BaAl₂O₄(0001) [P6₃22]/Cu₂O(111) [Pn3̄m]
functional: ML-r²SCAN+rVV10
remark: this method failed a lab check
work of separation: 1.7 J/m²

Pnma GeSe(100) on Pnma YScO3(100)
functional: ML-r²SCAN+rVV10
remark: this method failed a lab check
work of separation: 0.7 J/m²

AlN(0001)A [P6₃mc]/ScNi₂(111) [Fd3̄m]
functional: ML-r²SCAN+rVV10
remark: this method failed a lab check
work of separation: 4.4 J/m²

TiSi₂(010) [Cmcm]/SrAgAs(101̄0) [P6̄2m]
functional: ML-r²SCAN+rVV10
remark: this method failed a lab check
work of separation: 1.9 J/m²

Rb₂O(110) [Fm3̄m]/Pd₅B₂(100) [C2/c]
functional: ML-r²SCAN+rVV10
remark: this method failed a lab check
work of separation: 1.6 J/m²

Ir(111) [Fm3̄m]/SiSe₂(100) [Ibam]
functional: ML-r²SCAN+rVV10
remark: this method failed a lab check
work of separation: 1.2 J/m²

Fd-3m C(110) on Cmc21 BaMgF4(010)
functional: ML-r²SCAN+rVV10
remark: this method failed a lab check
work of separation: 0.3 J/m²

YCo₅(0001) [P6/mmm]/MgPSe₃(0001) [R3̄]
functional: ML-r²SCAN+rVV10
remark: this method failed a lab check
work of separation: 2.1 J/m²

Mo₂GaC(0001) [P6₃/mmc]/Tl(101̄1) [P6₃/mmc]
functional: ML-r²SCAN+rVV10
remark: this method failed a lab check
work of separation: 2.7 J/m²

Ni₅Ge₃(100) [C2]/Ru(101̄0) [P6₃/mmc], lattice match 2
functional: ML-r²SCAN+rVV10
remark: this method failed a lab check
work of separation: 4.4 J/m²

Au(111) [Fm3̄m]/YH₂(111) [Fm3̄m]
functional: ML-r²SCAN+rVV10
remark: this method failed a lab check
work of separation: 2.3 J/m²

NiTiO₃(0001) [R3̄]/BaGeO₃(001) [P2₁2₁2₁]
functional: ML-r²SCAN+rVV10
remark: this method failed a lab check
work of separation: 1.3 J/m²

Ir₃Ge₇(110) [Im3̄m]/ZnIn₂Te₄(100) [I4̄]
functional: ML-r²SCAN+rVV10
remark: this method failed a lab check
work of separation: 1.0 J/m²

ZnGa₂Se₄(100) [I4̄]/BaSrTi₂O₆(100) [I4mm] [perovskite (110)]
functional: ML-r²SCAN+rVV10
remark: this method failed a lab check
work of separation: 0.4 J/m²

P41212 MgAs4(101) on Pna21 MgGeN2(100)
functional: ML-r²SCAN+rVV10
remark: this method failed a lab check
work of separation: 1.3 J/m²

YTaO₄(001) [P2/c]/Al₂O₃(011̄2) [R3̄c], lattice match 2
functional: ML-r²SCAN+rVV10
remark: this method failed a lab check
work of separation: 2.5 J/m²

Bi₂Te₃(0001) [R3̄m]/AgGaS₂(101) [I4̄2d]
functional: ML-r²SCAN+rVV10
remark: this method failed a lab check
work of separation: 0.3 J/m²

ZrO₂(001) [P4₂/nmc]/Cu₂O(110) [Pn3̄m], lattice match 2
functional: ML-r²SCAN+rVV10
remark: this method failed a lab check
work of separation: 1.1 J/m²

Ibam SiS2(010) on P-43n Ag3PO4(110)
functional: ML-r²SCAN+rVV10
remark: this method failed a lab check
work of separation: 0.4 J/m²

W₂C(111) [Pbcn]/ZrSiO₄(110) [I4₁/amd]
functional: ML-r²SCAN+rVV10
remark: this method failed a lab check
work of separation: 1.7 J/m²

Pt₃Si(101̄) [C2/m]/Sm₂O₂S(011̄1) [P3̄m1]
functional: ML-r²SCAN+rVV10
remark: this method failed a lab check
work of separation: 1.4 J/m²

TbZn(110) [Pm3̄m]/ScGe₂(010) [Cmcm]
functional: ML-r²SCAN+rVV10
remark: this method failed a lab check
work of separation: 3.2 J/m²

RbSmO₂(101̄4) [R3̄m]/InPO₄(010) [Cmcm], lattice match 2
functional: ML-r²SCAN+rVV10
remark: this method failed a lab check
work of separation: 0.7 J/m²

SrTiO₃(110) [Pm3̄m]/CaMg₂Sb₂(101̄1) [P3̄m1]
functional: ML-r²SCAN+rVV10
remark: this method failed a lab check
work of separation: 0.8 J/m²

Cmcm NiB(111) on Fm-3m Cu(100)
functional: ML-r²SCAN+rVV10
remark: this method failed a lab check
work of separation: 3.4 J/m²

Pm-3n Mo3Si(110) on Fm-3m Cs2SnCl6(100)
functional: ML-r²SCAN+rVV10
remark: this method failed a lab check
work of separation: 0.8 J/m²

Cmcm SrSn(111) on I4/m CsAgO(110)
functional: ML-r²SCAN+rVV10
remark: this method failed a lab check
work of separation: 0.6 J/m²

Rh₂P(110) [Fm3̄m]/Sr₂PdO₃(001) [Immm]
functional: ML-r²SCAN+rVV10
remark: this method failed a lab check
work of separation: 1.0 J/m²

Ge(100) [Fd3̄m]/Bi₂TeO₆(110) [Cmce]
functional: ML-r²SCAN+rVV10
remark: this method failed a lab check
work of separation: 1.9 J/m²

Fd-3m TiW(111) [bcc (111)] on P-1 HfZrO4(110) [baddeleyite (110)]
functional: ML-r²SCAN+rVV10
remark: this method failed a lab check
work of separation: 2.6 J/m²

MgAu(111) [Pm3̄m]/Rh₂P(110) [Fm3̄m]
functional: ML-r²SCAN+rVV10
remark: this method failed a lab check
work of separation: 2.5 J/m²

HoS(100) [Fm3̄m]/CdSe(110) [F4̄3m]
functional: ML-r²SCAN+rVV10
remark: this method failed a lab check
work of separation: 1.0 J/m²